Properties predicted by machine learning for materials that may not exist (not calculations):

With an ML model of a dielectric-dependent hybrid + SOC, we obtain for the β-(AlₓGa₁₋ₓ)₂O₃ (x = 0.625)/β-Al₀.₅In₀.₂₅Ga₁.₂₅O₃ heterojunction, coherently strained to (010)-oriented β-In₀.₂₅Ga₁.₇₅O₃ (remark: this method failed a lab check) a ΔEc (β-Al₀.₅In₀.₂₅Ga₁.₂₅O₃ relative to β-Al₁.₂₅Ga₀.₇₅O₃) of -1.0 eV.